Estimates, from a fitted model

Columns: ML-estimated Young's modulus [GPa]; ML-estimated melting point [K]
Mo0.31Os0.69, 482, 2797
TiC0.57N0.43, 485, 3087
Ca2WO4, 158, 1998
Im-3m Zr0.2Ti0.8, 71, 1608
Ba2YTaS6, 78, 1929
Zr0.79Hf0.21N, 385, 3359
TiGa2, 177, 1449
Pr2SrAl2O7, 254, 2035
Hf0.05Zr0.95N0.935, 387, 3300
P312 GeLaSbTe6, 38.1, 1001
Ge3Ir, 140, 1177
Al(SV)2, 132, 1718
Ta4.78Nb0.22Si3, 316, 2797
B4Fe2Rh, 321, 1734
H2W, 216, 1117
Ti0.885Cr0.103W0.009O0.0018, 108, 1544
Pbcn Cr2C, 325, 1927
PtIrSn, 186, 1664
NdDySe3, 81, 1824
Ti0.8W0.2C, 502, 3234
Pmmm Ba2GdCu3O7, 155, 1581
Al6Ni16Si7, 204, 1434
C2221 La0.7Ho2.3NbO7, 189, 2298
Zr2N2O, 258, 2609
Lu0.42Pr0.58, 47.5, 1303
Hf2Co12P7, 264, 1637
Zn3Se2S, 81, 1747
Er7C2Cl12O, 55, 1227
SnAg5, 76, 918
ErAl3C3, 295, 2268
Ta0.12V0.88C, 467, 2931
Cr3N2, 372, 1992